BiGaMg2O6 (space group R3); ML-r2SCAN+U; conduction-band effective mass: 0.36 m₀
NiZn2Zr (space group P4/mmm), (111) slab; ML-r2SCAN meta-GGA; surface energy: 1.61 J/m²
Ta3Ca8 (space group R-3), (10-11) surface; ML-RPBE; RPBE adsorption energy of C: 1.83 eV
CaF12NbSn2 (space group P1); ML-r2SCAN meta-GGA; static relative permittivity: 10.9
Cmc21 BaZnF4(010) on P63/mmc GaSe(0001); ML-r2SCAN+rVV10 (remark: this method failed a lab check); W_sep: 0.27 J/m²
Al2HgTe4 (space group I-42m); ML-r2SCAN+rVV10; incompressibility: 33.9 GPa
TmNi4P2 (space group P42/mnm); ML-r2SCAN meta-GGA; bulk resistivity at room temperature: 40.6 micro-ohm cm
Cs2S2Se2SiSr (space group C2); ML-r2SCAN meta-GGA; static relative permittivity: 8.3